These calculated values have been blurred a little, so none is exact

zinc-blende GaP [F-43m], N atom occupying a P site next to a V_P vacancy; approximate HSE06 (remark: N_P–v_P can rearrange into a lower defect; v_P can rearrange into a lower defect); stabilization energy of the pair in N_P(0) + v_P(-1) → N_P–v_P(-1): 0.56 eV
zircon-type HfSiO4, complex of F on the O site and La at a Hf site; approximate HSE06; pair binding energy (F_O(+1) + La_Hf(0) → F_O–La_Hf(+1)): 0.79 eV
zinc-blende GaSb, complex of Be in place of one Ga atom and Zn in place of one Ga atom; approximate HSE06; binding energy (positive if they attract) (between neutral defects): 0.56 eV
wurtzite GaN [P63mc], silicon on the gallium site paired with a silicon atom occupying a gallium site; approximate HSE06; binding energy with the Fermi level at mid-gap: -0.24 eV
Hf0.5Zr0.5O2 in hafnia's polar orthorhombic form, with Hf and Zr in alternate (001) planes, W on the Hf site beside a Sr atom occupying a Hf site; approximate HSE06; binding energy of the pair in charge state -2: -0.09 eV
monoclinic ZrO2, Ga occupying one Zr site and N at a site normally held by O on neighbouring sites; approximate HSE06 (remark: Ga_Zr–N_O(+6) may not be converged; the host may rearrange around Ga_Zr(+1)); complex binding energy for total charge +6: 2.4 eV
diamond cubic Si [Fd-3m], nearest-neighbour configuration of the Sn_Si substitutional defect and the O_i defect; approximate HSE06; pair binding energy (Sn_Si(0) + O_i(0) → Sn_Si–O_i(0)): 0.19 eV
monoclinic HfO2 [P21/c], complex of a Lu_Hf substitution and Ta on the Hf site; approximate HSE06; association energy for Lu_Hf(-1) + Ta_Hf(+1) → Lu_Hf–Ta_Hf(0): 0.05 eV
beta-Ga2O3, substitutional Zr on the Ga site and a vacant Ga site side by side; approximate HSE06 (remark: Zr_Ga–v_Ga can rearrange into a lower defect; v_Ga can rearrange into a lower defect); binding energy associated with Zr_Ga(+1) + v_Ga(-1) → Zr_Ga–v_Ga(0): 0.45 eV
w-AlN, S on N's site next to interstitial N; approximate HSE06 (remark: the host may rearrange around S_N–N_i(+2)); binding energy of the pair in charge state +2: -1.34 eV
4H-SiC, B on C's site next to Sc on Si's site; approximate HSE06 (remark: B_C–Sc_Si can rearrange into a lower defect); energy lowering upon pairing, B_C(-1) + Sc_Si(-1) → B_C–Sc_Si(-2): -1.09 eV
α-quartz SiO2, Mg atom occupying a Si site paired with P on the Si site; approximate HSE06 (remark: the host may rearrange around Mg_Si(0)); binding energy (positive if they attract) (between neutral defects): 6.58 eV
wurtzite ZnO [P63mc], Al on Zn's site next to Na on Zn's site; approximate HSE06 (remark: a level of Na_Zn may be missing); binding energy with pair and constituents neutral: 3.27 eV
α-Al2O3, C on the Al sublattice directly beside the Cl_O substitutional defect; approximate HSE06 (remark: C_Al–Cl_O can rearrange into a lower defect); neutral complex dissociation energy: 4.94 eV
2H-MoS2 [P63/mmc], Cl substituting for S paired with an O atom occupying a S site; approximate HSE06; binding energy (Fermi level at the valence band's top): -0.12 eV
crystalline InGaZnO4, with Ga and Zn ordered in rows, complex of F at an O site and F on the O site; approximate HSE06; pair binding energy (F_O(+1) + F_O(+1) → F_O–F_O(+2)): -0.61 eV
bixbyite In2O3 [Ia-3], complex of silicon substituting for indium and zirconium on the indium site; approximate HSE06; charge-neutral pair binding energy: -0.1 eV
rutile SnO2, Zn on Sn's site next to Zn on Sn's site; approximate HSE06 (remark: Zn_Sn–Zn_Sn(-4) may not be converged); pair binding energy for a Fermi level at the conduction band's bottom: -1.61 eV
cubic Y2O3 [Ia-3], first-neighbour pair formed by one H atom in an interstitial position and the Y monovacancy; approximate HSE06 (remark: the host may rearrange around v_Y–H_i(+2); the host may rearrange around v_Y(+1)); binding energy of the +2 complex: 0.7 eV
zinc-blende GaAs, Ga_As-O_As complex; approximate HSE06; binding energy (attraction positive) for Ga_As(-1) + O_As(+1) → Ga_As–O_As(0): 0.51 eV
bixbyite Sc2O3, nearest-neighbour configuration of F substituting for O and interstitial H; approximate HSE06; energy gain upon F_O(+1) + H_i(-1) → F_O–H_i(0): 0.55 eV
quartz-type GeO2, Al on Ge's site next to F on O's site; approximate HSE06; complex binding energy, Al_Ge(0) + F_O(+1) → Al_Ge–F_O(+1): 0.85 eV
β-Si3N4, Al on the Si site paired with Si at a N site; approximate HSE06; binding energy of the neutral pair: 2.96 eV
cubic diamond (C), Al on C's site next to Al on C's site; approximate HSE06; binding energy for E_F pinned at the conduction band's bottom: -4.15 eV